Properties predicted by machine learning

With ML-DFT-r2SCAN, we obtain for Be15Co8Hf6 [R3m, rhombohedral] a bulk modulus of 147 GPa.
With ML-DFT-r2SCAN, we obtain for Al8V4Cr6SiW3 [Cmm2, orthorhombic] a bulk modulus of 147 GPa.
Calculations on RbBaBiF6 [P-6] with ML-r2SCAN+U yield a bulk modulus of 58 GPa.
Calculations on Bi2Ga2Sm2S9 [P21/m, monoclinic] with ML-r2SCAN+rVV10 yield a bulk modulus of 50.0 GPa.
With ML-r2SCAN+rVV10, we obtain for VO2(OH)·H2O [Pc] a bulk modulus of 46.7 GPa.
Calculations on Sn2NaK3O6 [C2/m, monoclinic] with ML-DFT-r2SCAN yield a bulk modulus of 87 GPa.
Calculations on AuErF6 [R-3, rhombohedral] with ML-r2SCAN+U yield a bulk modulus of 16.9 GPa.
Calculations on SnFe9 [P4/mmm, tetragonal] with ML-DFT-r2SCAN yield a bulk modulus of 154 GPa.
With ML-DFT-r2SCAN, we obtain for ZrTi2Bi [P42/mmc] a bulk modulus of 102 GPa.
With ML-DFT-r2SCAN, we obtain for Zr12Ti4Ag3Sb5Pd8 [C2/m] a bulk modulus of 131 GPa.
Calculations on RuNiSb4 [P2/m, monoclinic] with ML-DFT-r2SCAN yield a bulk modulus of 107 GPa.
Calculations on Pd4Fe4CrVAl [Amm2, orthorhombic] with ML-DFT-r2SCAN yield a bulk modulus of 154 GPa.